compound, symmetry, functional, cohesive energy per atom with spin-orbit coupling (SOC) [eV/atom]
tetragonal Ca2Co8Ga2IrMn2Pt, P-4m2, ML-DFT-r2SCAN, 4.20
orthorhombic AlAu2RhSn2Y3, Amm2, ML-DFT-r2SCAN, 4.77
orthorhombic Ag2Cs4PSb, Amm2, ML-r²SCAN+rVV10, 2.48
trigonal Hf6Ni3RhSb20Zr18, P3, ML-DFT-r2SCAN, 5.05
Ba2Ca2InBiC, Cmcm, ML-r²SCAN+rVV10, 3.58
hexagonal GaH2I4Y, P-6m2, ML-r²SCAN+rVV10, 2.95
CaScAu6, C2/m, ML-DFT-r2SCAN, 4.05
rhombohedral barium hexafluoridorhodate(IV), R-3m, ML-DFT-r2SCAN, 4.34
orthorhombic AgBi2In2, Pmmn, ML-DFT-r2SCAN, 2.20
orthorhombic IrTe5, Cmmm, ML-r²SCAN+rVV10, 3.02
Ca2CoIrP2, Pmmm, ML-DFT-r2SCAN, 4.60
monoclinic Ge7InNi7Sb7Zn, P21/c, ML-DFT-r2SCAN, 3.54